# Learned estimates of DFT results for real and hypothetical materials

[ML-PBEsol] (10-17)-oriented rhombohedral Cu15ZnSc5Zr10 surface [R-3m]: surface energy = 1.74 J/m²
[ML-r²SCAN+rVV10 with HSE06 band edges] Rh(111) on MgTiO3(0001) (ilmenite structure): electron barrier = 2.28 eV